Every entry in this file is a machine-learned estimate of what the listed functional would return, not a calculated or measured result. Some random noise has been added.

For a system consisting of a complex of one vacancy and two Sb and one B on adjoining lattice sites in Ge (Fd-3m), the ML-HSE06 total neutral-cluster binding energy is 3.3 eV.
Estimated binding energy (energy released when two neutral defects form a neutral pair) for the nearest-neighbour pair of Sr substituting for Zr and S at a site normally held by O in Hf0.5Zr0.5O2 in hafnia's polar orthorhombic form, with Hf and Zr in alternate (001) planes (ML-HSE06): about 0.6 eV.
Checked the ML-r2SCAN+rVV10 relaxed separation work for the Nb(110)/HfO2(101) (tetragonal zirconia structure) interface after the addition of B at 5.9 atoms per nm² (remark: this method failed a lab check: a work of adhesion's change between two substrates) and got 1.6 J/m².
Modelling one Mo atom in an interstitial position next to one Fe atom in place of a host W atom in bulk 2H-WS2 with ML-HSE06, one finds that the pair binding strength (energy by which the neutral pair lies below its separate neutral constituents) is about 2.54 eV.
The ML-HSE06 prediction for the binding energy (cost of moving the two defects far apart, all species neutral) of Na substituting for Ge and Ca on the Ge sublattice on neighbouring sites in SiGe (F-43m) is 3.02 eV.
The ML-HSE06 result for the total association energy (energy released when the vacancy and all dopants come together, all species neutral) of a monovacancy with one Ga and one Te substituted in its first shell in germanium is 3.4 eV.
Within the ML-r2SCAN+rVV10 approximation, the relaxed separation work for an interface holding 7.3 O atoms per square nanometre between Ta(110) and Sc2O3(110) (bixbyite structure) (remark: this method failed a lab check: a work of adhesion's change between two substrates) takes the value 1.32 J/m2.
For a pair of adjacent defects in rock-salt MgO comprising vanadium on the Mg sublattice and an empty O lattice site (remark: all defects neutral), ML-HSE06 gives the pairwise binding energy as 1.71 eV.
